Neural-network predictions for real and hypothetical materials (not simulated directly):

According to ML-r2SCAN+rVV10, Au1 Cd2 Cs1 Se4 (I-42m, #121) has a predicted energy band gap of 0.00 eV.
At the ML-r²SCAN level, Ga2 K4 O7 (P-1, #2) shows a predicted energy band gap of 3.23 eV.